Estimates from a network trained on simulations for known or invented materials

At the ML-r²SCAN+rVV10 level, a (210)-oriented orthorhombic Ga2Te surface in Pnma shows a surface energy per unit area of 0.40 J m⁻².
At the ML-PBEsol+U, on the structure from r²SCAN level, orthorhombic Mn2NiLi2O6 in Cmce shows an ε∞ of 6.15.
At the ML-r²SCAN+rVV10 with HSE06 band edges level, the Rh(100)–single-layer Bi2Se3 interface (remark: this method failed a lab check) shows an electron injection barrier of -0.53 eV.
At the ML-r²SCAN level, tetragonal lanthanum niobate in I41/a shows an effective mass of holes of 3.00 m_e.
At the ML-r²SCAN level, the V_Cu^{0} defect in orthorhombic CuBa in Pnma (Cu-rich) shows a ΔEf of 0.26 eV.
At the ML-r²SCAN level, RhGa/Ge(111) shows an interfacial energy γ of 0.69 J m⁻².
According to ML-HSE06, a (112)-oriented tetragonal ordered In0.5Al0.5P surface in P-4m2 (from the bulk band edges) has an ionization potential (IP) of 5.86 eV.
At the ML-HSE06 level, the (103) surface of Rb4Li3Cr3F16 in Imma (from the bulk band edges) shows an ionization potential (IP) of 7.34 eV.
At the ML-HSE06 level, Rh on O's site in BaSc2O4 in P21/c (remark: further charges may be stable) shows an ε(+/0) − Ev of 2.62 eV.
At the ML-r²SCAN level, CaZn2O3 in Cmmm shows an αV/3 at 300 K of 12.7 10⁻⁶/K.
According to ML-r²SCAN, hexagonal Li2B3C3 in P63/mcm has an estimated band gap of 0.00 eV.
At the ML-HSE06 + SOC level, the Al0.9375Ga0.0625As/Al0.0625Ga0.9375As0.4375P0.5625 heterojunction on a (001) GaAs substrate (remark: this method failed a lab check) shows a VBO (Al0.9375Ga0.0625As relative to Al0.0625Ga0.9375As0.4375P0.5625) of -0.35 eV.
At the ML-r²SCAN level, tetragonal InPt7Y2P3 in I-4m2 shows a bulk elastic modulus of 177 GPa.
According to ML-r²SCAN, trigonal AlCaIO6 in P-31c has an effective mass of holes of 8.3 m_e.
At the ML-r²SCAN level, orthorhombic Fe12Ta4Ge3C12As3 in Pmm2 shows an E_form of -0.04 eV/atom.
At the ML-HSE06 level, orthorhombic barium yttrium tantalate in Fdd2 shows an estimated band gap of 5.04 eV.
According to ML-G0W0 with spin-orbit coupling, CdCu2SnSeS3 in P2/m has an estimated band gap of 0.51 eV.
According to ML-r²SCAN, orthorhombic Zn2TlAl2ScY4 in Imm2 has an E_form of -0.43 eV/atom.
According to ML-r²SCAN with HSE06 band edges, the V_O defect in orthorhombic Nb2LaO6Cl in Pnma (in the growth that favours it most) (remark: further charges may be stable) has a defect formation enthalpy with the Fermi energy at midgap of -1.35 eV.
At the ML-r²SCAN level, trigonal Rh3NiCu2Zn9Mg3 in P-3m1 shows an estimated band gap of 0.00 eV.
According to ML-r²SCAN+rVV10, the V_S^{0} defect in tetragonal ZrRb4S4 in P42/nmc (S-rich) has a ΔEf of 4.73 eV.
According to ML-r²SCAN, monoclinic CrMo3V6 in P21/m has a plasma frequency of 4.20 eV.
At the ML-r²SCAN with HSE06's shift level, amorphous 50Nb2O5-50Ga2O3 (mol%) (remark: a learned potential made the glass; this method failed a lab check) shows an estimated Tauc band gap of 4.40 eV.
According to ML-r²SCAN, a (201)-oriented monoclinic FeHoGe2 surface in P21/m has a surface energy per unit area of 1.05 J m⁻².